| crystal | symmetry | system | method | result |
|---|---|---|---|---|
| BaBrCl | Pnma | (1 0 1) surface plane, from the bulk band edges | ML-HSE06 hybrid DFT | ionisation energy 8.03 eV |
| V2Lu2O7 | I-4m2 | - | ML-r2SCAN meta-GGA | shear modulus of elasticity 71 GPa |
| AlAs2 | C2/m | (20-1) surface | ML-RPBE | COOH adsorption energy (RPBE) 0.10 eV |
| NbIn2O5 | P21/c | - | ML-r²SCANh | static dielectric constant κ 37.6 |